# Estimates from a network trained on simulations

When ZnSeS₂ (Pnma) is calculated with ML-r²SCAN+rVV10 and r²SCAN, the infrared intensity sum is 782 km/mol.
We ran ML-r2SCAN on Cs₂Sn(CN)₄I₂ (C2/c) and found that its predicted minimum vertical band gap in the presence of SOC is 3.3 eV.
When Sn₂IrAu₃Ga₄ (P-4m2) is calculated with ML-r2SCAN, the unscreened Drude plasma energy is 5.6 eV.
We ran ML-r2SCAN on Ca4Nb8Cr3CoSi8 (P2/m) and found that its energy change from FM to the most stable non-FM ordering is -42 meV per magnetic atom.
When BaNiPd₂ (R3m) is calculated with ML-r2SCAN, the d(log moment)/d(log volume) is 1.1.
When LiVTi2O6 (C2/c) is calculated with ML-r²SCAN+U shifted to the HSE06 gap, the refractive-index anisotropy at 589 nm is 0.13.
We ran ML-r²SCAN+rVV10 with HSE06 band edges on the R-3c LaAlO₃(11-20)/I-43m Ca₄Al₆O₁₃(100) interface and found that its band offset CBM(film) − CBM(substrate) is -0.1 eV.
When PdAl31O48 (R3) is calculated with ML-r²SCAN and HSE06, the piezoelectric coefficient d33 maximized over crystal orientation is 1 pC/N.
We ran ML-r2SCAN on BaYTlTeO2 (Cmcm) and found that its Δn is 0.25.
We ran ML-r2SCAN on In₃Ga₁₂Sn (P4/mmm) and found that its intensity reflection coefficient at 450 nm is 90 %.
When P6₃/mcm Y₅Ge₃(0001) on a P6₃/mmc Cr₂AlC(0001) substrate is calculated with ML-r²SCAN+rVV10, the V_CPD is -1.4 eV.
We ran ML-r2SCAN on HfNi₆Al₆ (Immm) and found that its lowest bulk plasmon energy is 18 eV.